Neural-network predictions (not calculations):

Crystal & Space group & Method & Electron effective mass [m_e] \\
\hline
SnGe4Si3 & I-42m & ML-r2SCAN, without spin-orbit coupling, over all directions & 0.29 \\
GdLa3Cs4O8 & R-3m & ML-r²SCAN & 0.56 \\
VRb2OF5 & Imm2 & ML-r2SCAN+U & 28 \\
ZnYLi4P3 & R3m & ML-HSE06 with spin-orbit coupling where it matters, over all directions & 0.43 \\
CsCeNiS3 & Cmcm & ML-r2SCAN+rVV10 & 12.0 \\
La7YAg8Te8S8 & R-3 & ML-r2SCAN+rVV10 & 1.21 \\
Cs2SrSe2O6 & R-3m & ML-r²SCAN & 2.30 \\
SnFe3Cs3Se3F10 & C2/c & ML-r²SCAN & 12.7 \\